Approximate values: calculated results with some random noise added.

The value we adopt for the approximate HSE06 hybrid DFT E$_{bind}$ for E$_F$ at the CBM (> 0 is attractive) of the Al–Se complex (Al$_\text{Si}$–Se$_\text{Si}$) in diamond cubic Si (#227) is 1.39 eV.
Next is the Ti–O complex (Ti$_\text{Zr}$–O$_\text{i}$) in m-ZrO$_2$ (remark: the host may rearrange around Ti_Zr–O_i(-3)), where approximate HSE06 hybrid DFT puts the (2-/3-) triple acceptor level below the conduction band at 1.6 eV.
What does approximate r2SCAN+rVV10 with HSE06 band edges give for the conduction-band edge of WTeSe above that of GeSe of a WTeSe/GeSe van der Waals heterostructure? -0.57 eV.
For the conduction-band edge of Ag$_2$BaGeS$_4$ above that of GeTe for the Ag$_2$BaGeS$_4$(001) (I$\bar{4}$2m)/GeTe(100) (Fm$\bar{3}$m) interface, the approximate r2SCAN+rVV10 with HSE06 band edges value is about 0.46 eV.
Our approximate HSE06 hybrid DFT estimate of the E$_{bind}$ for As$_\text{Si}^{•}$ + Pt$_\text{Si}$′ ⇌ (As$_\text{Si}$–Pt$_\text{Si}$)$^{×}$ (> 0 is attractive) for the As–Pt complex (As$_\text{Si}$–Pt$_\text{Si}$) in c-Si is 0.9 eV.
Based on approximate r2SCAN (Ansatz, on VASP's structure), the bulk-to-site segregation energy for the As-for-Si substitution in layer 2 of wide a-Ti$_{0.50}$Si$_{0.50}$/Si interface sample 1 (site 7, NN: 2 Ti + 4 Si) is estimated at about -0.65 eV.
Within the approximate r2SCAN meta-GGA approximation, the upper-bound migration barrier for 3D percolation for Fe hopping between interstitial positions in hexagonal GaN (#186, wurtzite, charge state +1, unpaired electrons: 3) takes the value about 1.36 eV.
Method: approximate HSE06 hybrid DFT; property: metastable (0/1-) acceptor level below the conduction band; structure: the Ga–Ge complex (Ga$_\text{Al}$–Ge$_\text{Al}$) in wurtzite AlN; value: about 0.9 eV.
For a system consisting of Imma Ca3GeO(110) on P63/mmc InGaO3(0001), the approximate r2SCAN+rVV10 with HSE06 band edges valence-band edge of Ca$_3$GeO above that of InGaO$_3$ is about 4.0 eV.
According to approximate r2SCAN meta-GGA, the interfacial segregation energy relative to bulk In$_{0.25}$Ga$_{0.75}$N for selenium substituted for nitrogen at the interface of In$_{0.25}$Ga$_{0.75}$N grown on GaN(0001) (0.95 x 10^14 cm^-2) equals about -0.18 eV.
Going by approximate r2SCAN meta-GGA, the upper-bound migration barrier for 3D percolation for the W–vacancy pair moving on the Ti sublattice in hexagonal Ti (#194, hcp) should be about 0.5 eV.
Checked the approximate r2SCAN+rVV10 with HSE06 band edges conduction-band edge of PtTeSe above that of In$_2$Se$_3$-oct for a PtTeSe/In2Se3-oct van der Waals heterostructure and got 0.98 eV.
Within approximate r2SCAN meta-GGA, the peak energy of the highest guest-atom jump for the C–vacancy pair moving on the O sublattice in cubic Sc$_2$O$_3$ (#206, bixbyite, charge state 0) comes to about 2.8 eV.
Our approximate dielectric-dependent hybrid with spin–orbit coupling estimate of the valence-band edge of β-Al$_{1.25}$In$_{0.5}$Ga$_{0.25}$O$_3$ above that of β-Al$_{0.75}$In$_{0.5}$Ga$_{0.75}$O$_3$ for the interface of β-Al$_{1.25}$In$_{0.5}$Ga$_{0.25}$O$_3$ with β-Al$_{0.75}$In$_{0.5}$Ga$_{0.75}$O$_3$ (substrate: β-Al$_{1.25}$In$_{0.5}$Ga$_{0.25}$O$_3$($\bar{2}$01)) (remark: this method failed a lab check: barrier for holes) is about -0.42 eV.
